Learned estimates of DFT results for real and hypothetical materials:

[ML-r2SCAN + SOC] dysprosium tribromide (R-3) (remark: 4f levels left out): SOC-corrected r2SCAN band gap = 4.18 eV
[ML-r2SCAN + SOC] ScPaS4 (I2_13): SOC-corrected r2SCAN band gap = 1.34 eV
[ML-r2SCAN + SOC] CeTi2Pb2I13N (Cm): SOC-corrected r2SCAN band gap = 0.42 eV
[ML-r2SCAN + SOC] RbAs3O8 (C2/m): SOC-corrected r2SCAN band gap = 3.20 eV
[ML-r2SCAN + SOC] SnInPO4 (Pna2_1): SOC-corrected r2SCAN band gap = 2.35 eV
[ML-r2SCAN + SOC] C18H24N6O6F2 (P-1): SOC-corrected r2SCAN band gap = 3.28 eV
[ML-r2SCAN + SOC] WO2Br2 (Cmcm): SOC-corrected r2SCAN band gap = 1.15 eV
[ML-r2SCAN + SOC] BaSn2P2Se9 (P2/m): SOC-corrected r2SCAN band gap = 0.78 eV
[ML-r2SCAN + SOC] C18H17FO2Se (P-1): SOC-corrected r2SCAN band gap = 3.31 eV
[ML-r2SCAN + SOC] gallium(III) fluoride (Fd-3m): SOC-corrected r2SCAN band gap = 6.27 eV
[ML-r2SCAN + SOC] In2GeF6 (Fm-3m): SOC-corrected r2SCAN band gap = 3.84 eV
[ML-r2SCAN + SOC] Cd2Ge7O16 (P-4b2): SOC-corrected r2SCAN band gap = 3.08 eV
[ML-r2SCAN + SOC] Ge10H7Br5S2 (Cc): SOC-corrected r2SCAN band gap = 1.89 eV
[ML-r2SCAN + SOC] Se11H11NO4 (P-1): SOC-corrected r2SCAN band gap = 1.64 eV
[ML-r2SCAN + SOC] Hg2SCl3 (P2_1/c): SOC-corrected r2SCAN band gap = 2.69 eV
[ML-r2SCAN + SOC] C12H36Cl8N6O2Pd3 (P-1): SOC-corrected r2SCAN band gap = 2.12 eV
[ML-r2SCAN + SOC] SrGaO(AlO3) (Pccn): SOC-corrected r2SCAN band gap = 4.24 eV
[ML-r2SCAN + SOC] P17H20Zr2 (P-1): SOC-corrected r2SCAN band gap = 0.72 eV
[ML-r2SCAN + SOC] PbLa2Br8 (C2/m): SOC-corrected r2SCAN band gap = 2.93 eV
[ML-r2SCAN + SOC] Sr3Ba2Bi4 (P2_1/c): SOC-corrected r2SCAN band gap = 0.13 eV
[ML-r2SCAN + SOC] Sr2BeZnAs2H2 (P63mc): SOC-corrected r2SCAN band gap = 1.66 eV
[ML-r2SCAN + SOC] Hg12IBr10Cl (Cc): SOC-corrected r2SCAN band gap = 1.88 eV
[ML-r2SCAN + SOC] Cs4SrTh4As6O28 (P-1): SOC-corrected r2SCAN band gap = 4.47 eV
[ML-r2SCAN + SOC] yttrium tribromide (Pm-3m): SOC-corrected r2SCAN band gap = 3.85 eV